Approximate values: calculated results with some random noise added.

Approximate DFT-HSE06 | a pair made of Al incorporated on the Y sublattice and Zr incorporated on the Y sublattice (Al_Y–Zr_Y) in cubic Y2O3 | complex binding energy (neutral pair from neutral constituents, energy released on pairing) | about 0.12 eV
Approximate DFT-r2SCAN predicts the migration energy barrier E_m parallel to the (0 0 1) plane for interstitial Li (Li_i) diffusion in rhombohedral YOF (No. 166, q=+1) (remark: The lowest form's or the saddle's largest moves, in the smaller cell and then in HSE06, add up to over 0.8 Å, so HSE06's value is less sure) to be 2.0 eV.
Evaluating the complex binding energy (neutral pair from neutral constituents, energy released on pairing) for a pair made of C in an interstitial position and H in an interstitial position (C_i–H_i) in diamond cubic Si (No. 227) with approximate DFT-HSE06 gives 3.15 eV.
Entry for a VPd3 contact on GaN(0001) (remark: this method failed its lab check): approximate r²SCAN with HSE06 band edges φ_Bn = about 1.17 eV.
In approximate HSE06+SOC, the valence band step from InAs0.6875Sb0.3125 to CdS0.5Te0.5 associated with the interface of CdSTe (Te content 50%) with InAsSb (Sb content 31.25%), pseudomorphic on CdS0.5Te0.5(110) (remark: a layer has next to no gap) is -0.81 eV.
What does approximate DFT-r2SCAN give for the grain boundary segregation free energy of Si in Pd at 400 K? about -1.4 eV.
Checked the approximate DFT-HSE06 migration barrier along [0 0 1] for interstitial F (F_i) diffusion in orthorhombic Si2N2O (No. 36, q=-1) and got about 0.62 eV.
In approximate DFT-HSE06, the complex binding energy (n-type limit, E_F = E_c, energy released on pairing) associated with a pair made of the W vacancy and the W vacancy (V_W–V_W) in 2H-WSe2 (No. 194) (remark: v_W–v_W(-3) may not be converged) is about 0.95 eV.
The short answer is that the approximate DFT-HSE06 complex binding energy (neutral pair from neutral constituents, energy released on pairing) for a pair made of La incorporated on the Hf sublattice and Y incorporated on the Hf sublattice (La_Hf–Y_Hf) in ZrHfO4 (No. 7, ordered alloy structure) is 0.57 eV.
In approximate r²SCAN with hybrid band edges, the conduction band offset (CBO, Zr0.7P0.3O1.31N0.56 minus WSe2) associated with amorphous Zr0.7P0.3O1.31N0.56 on monolayer WSe2 (remark: a learned potential made the glass; this method failed its lab check) is 0.9 eV.
